Values estimated by a neural network:

ML-r2SCAN+rVV10 predicts that Ti3AsSbO (space group Pc) has a longitudinal wave velocity of 5.36 km/s.